Surrogate-model predictions

Q: What does ML-predicted DFT-HSE06 give for the O-Li pair (O(i)–Li(Si)) in β-Si3N4 in #176 (remark: shallow levels aren't counted)?
A: The ε(-/2-) − E_v is 2.15 eV.

Q: What does estimated DFT-HSE06 give for S on O's site next to Zr on Mg's site in MgO in Fm-3m (remark: shallow levels aren't counted)?
A: The ε(+/0) − E_v is 5.39 eV.

Task: estimate the ML-estimated DFT-HSE06 result for the Sc-P pair (Sc(Zr)–P(Zr)) in baddeleyite (ZrO2) (remark: shallow levels aren't counted).
Answer: ε(2-/4-) − E_v 5.07 eV

Task: estimate the surrogate DFT-HSE06 result for the Sc-Cl pair (Sc(Si)–Cl(C)) in 4H-SiC (remark: shallow levels aren't counted).
Answer: ε(2+/+) − E_v 2.3 eV

Q: What does ML-predicted DFT-HSE06 give for the Cr-C pair (Cr(i)–C(i)) in anatase (TiO2) (remark: shallow levels aren't counted)?
A: The ε(0/-) − E_v is 3.59 eV.

Q: What does estimated DFT-HSE06 give for Hf on Al's site next to interstitial Cu in α-Al2O3 in R-3c (remark: shallow levels aren't counted)?
A: The ε(0/-) − E_v is 7.28 eV.

Q: What does ML-predicted DFT-HSE06 give for the vacancy-Mn pair (V(O)–Mn(In)) in bixbyite In2O3 (remark: shallow levels aren't counted)?
A: The ε(3+/2+) − E_v is 0.56 eV.

Task: estimate the estimated DFT-HSE06 result for P on Si's site next to interstitial Cr in α-quartz SiO2 in P3221 (remark: shallow levels aren't counted).
Answer: ε(0/-) − E_v 6.13 eV

Q: What does ML-estimated DFT-HSE06 give for the vacancy-Be pair (V(Si)–Be(Si)) in HfSiO4 in #141 (remark: shallow levels aren't counted)?
A: The ε(-/2-) − E_v is 2.11 eV.

Task: estimate the ML-predicted DFT-HSE06 result for the P-B pair (P(Se)–B(W)) in 2H-WSe2 (remark: shallow levels aren't counted).
Answer: ε(-/2-) − E_v 0.78 eV

Q: What does ML-DFT-HSE06 give for the Si-Mg pair (Si(Hf)–Mg(Zr)) in HfZrO4 in #7 (an ordered alloy) (remark: shallow levels aren't counted)?
A: The ε(+/0) − E_v is 0.87 eV.

Q: What does surrogate DFT-HSE06 give for the Na-Na pair (Na(i)–Na(Al)) in wurtzite AlN in #186 (remark: shallow levels aren't counted)?
A: The ε(0/-) − E_v is 1.24 eV.

Q: What does estimated DFT-HSE06 give for the Y-Li pair (Y(W)–Li(W)) in 2H-WS2 (remark: shallow levels aren't counted)?
A: The ε(-/2-) − E_v is 0.79 eV.

Task: estimate the ML-estimated DFT-HSE06 result for the N-Mg pair (N(O)–Mg(Si)) in zircon-type ZrSiO4 (remark: shallow levels aren't counted).
Answer: ε(2+/+) − E_v 2.05 eV

Task: estimate the ML-DFT-HSE06 result for the N-La pair (N(i)–La(In)) in InGaZnO4 in #10 (an ordered alloy) (remark: shallow levels aren't counted).
Answer: ε(3+/2+) − E_v 0.24 eV

Task: estimate the estimated DFT-HSE06 result for Mo on Ga's site next to interstitial P in zinc-blende GaP in F-43m (remark: shallow levels aren't counted).
Answer: ε(0/-) − E_v 1.7 eV

Q: What does estimated DFT-HSE06 give for interstitial H next to interstitial O in zinc-blende GaAs in F-43m (remark: shallow levels aren't counted)?
A: The ε(+/-) − E_v is 1 eV.

Task: estimate the ML-predicted DFT-HSE06 result for the F-Cu pair (F(i)–Cu(i)) in m-HfO2 (remark: shallow levels aren't counted).
Answer: ε(2+/+) − E_v 0.99 eV

Q: What does ML-estimated DFT-HSE06 give for the Cl-Mn pair (Cl(i)–Mn(La)) in hexagonal La2O3 in #164 (remark: shallow levels aren't counted)?
A: The ε(4+/3+) − E_v is 0.04 eV.

Task: estimate the estimated DFT-HSE06 result for the Ni-Te pair (Ni(i)–Te(O)) in beta-Ga2O3 in #12 (remark: shallow levels aren't counted).
Answer: ε(+/0) − E_v 3.2 eV

Task: estimate the ML-estimated DFT-HSE06 result for a complex of vanadium in an interstitial position and a Sc-for-Al substitution in B3 AlAs (remark: shallow levels aren't counted).
Answer: ε(+/0) − E_v 1.73 eV

Task: estimate the estimated DFT-HSE06 result for Y on B's site next to interstitial Na in h-BN in P63/mmc (remark: shallow levels aren't counted).
Answer: ε(+/0) − E_v 4.18 eV

Q: What does ML-predicted DFT-HSE06 give for the S-Hf pair (S(O)–Hf(Ge)) in quartz-type GeO2 (remark: shallow levels aren't counted)?
A: The ε(4+/3+) − E_v is 0.34 eV.

Q: What does surrogate DFT-HSE06 give for the O-Pd pair (O(i)–Pd(Si)) in diamond cubic Si in #227 (remark: shallow levels aren't counted)?
A: The ε(0/-) − E_v is 0.94 eV.

Task: estimate the ML-estimated DFT-HSE06 result for the In-Ca pair (In(C)–Ca(C)) in diamond (C) (remark: shallow levels aren't counted).
Answer: ε(0/-) − E_v 1.96 eV

Task: estimate the ML-predicted DFT-HSE06 result for the Mn-Hf pair (Mn(i)–Hf(Sn)) in rutile SnO2 (remark: shallow levels aren't counted).
Answer: ε(+/0) − E_v 2.75 eV

Q: What does ML-DFT-HSE06 give for the Si-Sc pair (Si(Zn)–Sc(Zn)) in sphalerite ZnTe (remark: shallow levels aren't counted)?
A: The ε(3+/+) − E_v is 0.88 eV.

Q: What does surrogate DFT-HSE06 give for As on O's site next to As on Ti's site in tetragonal SrTiO3 in I4/mcm (remark: shallow levels aren't counted)?
A: The ε(8+/6+) − E_v is 0.7 eV.

Q: What does ML-DFT-HSE06 give for the N-Al pair (N(i)–Al(Ce)) in fluorite CeO2 (remark: shallow levels aren't counted)?
A: The ε(0/-) − E_v is 2.5 eV.

Q: What does ML-predicted DFT-HSE06 give for the Ni-Zr pair (Ni(i)–Zr(Al)) in rhombohedral LaAlO3 in #167 (remark: shallow levels aren't counted)?
A: The ε(2+/+) − E_v is 3.24 eV.

Task: estimate the ML-DFT-HSE06 result for the Fe-Ga pair (Fe(i)–Ga(Zn)) in sphalerite ZnSe (remark: shallow levels aren't counted).
Answer: ε(3+/2+) − E_v 0.04 eV

Task: estimate the ML-predicted DFT-HSE06 result for the Fe-vacancy pair (Fe(i)–V(O)) in alpha-BeO (remark: shallow levels aren't counted).
Answer: ε(3-/4-) − E_v 9.56 eV